Rough figures, taken from calculations and perturbed at random.

Approximate HSE06 | the C–F complex (C_O–F_O) in o-hafnium oxide (Pca2_1) | (+/-) transition level below the conduction band | about 2.93 eV
Our approximate HSE06 estimate of the partition energy E_part (in AlAs − in GaAs) for Be in place of Al or Ga at the interface of AlAs on GaAs(001) (1.56×10¹⁴ per cm²) is 0.49 eV.
In approximate r2SCAN (Ansatz, on a learned potential's structure, mesh ang: 32), the energy of segregation per defect associated with a Σ3(111) grain boundary in Mo with C in hole 3, in a 2-fold cell is about -0.7 eV.
The approximate r2SCAN value of the E(impurity at interface) − E(impurity in bulk Ge) for the Ge/Si0.25Ge0.75(001) heterojunction with Li incorporated interstitially at the interface (1.59×10¹⁴ per cm²) (remark: the alloy is an ordered stand-in) is about 0.0 eV.
For diffusion of interstitial Co in fluorite-type calcium fluoride (2+ charge state, unpaired electrons: 3) (remark: By the program's test, r2SCAN's top is a crossing of two electronic states, and not a smooth saddle), we find the approximate r2SCAN barrier to long-range migration in three dimensions to be 2.85 eV.
Method: approximate r2SCAN+rVV10 with HSE06 band edges; property: Ev(film) - Ev(substrate); structure: a film of Pb2ZrTiO6(110) [perovskite (100)] on ZnGa2O4(100); value: 2.55 eV.
We report the approximate r2SCAN Gibbs energy of GB segregation for Te in the Al matrix (T = 450 K) as -1.01 eV.
Modelling F-43m CdSe(111)A on R-3m Bi2Se3(0001) with approximate r2SCAN+rVV10 with HSE06 band edges, one finds that the Ec(film) - Ec(substrate) is about 1.33 eV.
Next is interstitial B in the amorphous film of an a-Ti0.50Si0.50/Si contact (site 3, 1 Ti and 3 Si neighbors, sample 1), where approximate HSE06 + spin-orbit coupling puts the ΔΦBn at about 0.06 eV.
In the approximate HSE06 description of the C–Sr complex (C_O–Sr_Hf) in ordered Hf0.5Zr0.5O2 (Pc, an ordered alloy) (remark: C_O–Sr_Hf(+4) may not be converged; the host may rearrange around C_O–Sr_Hf(+2)), the (4+/2+) transition level below the conduction band is about 3.0 eV.
With exchange and correlation described by approximate r2SCAN+rVV10 with HSE06 band edges, the Ec(top layer) - Ec(bottom layer) for WSTe on WSe2 is about 0.57 eV.
Approximate HSE06 puts the binding energy of the complex (neutral defects, > 0 is attractive) for the C–Sn complex (C_N–Sn_Ga) in wurtzite gallium nitride (P6_3mc) at 3.70 eV.
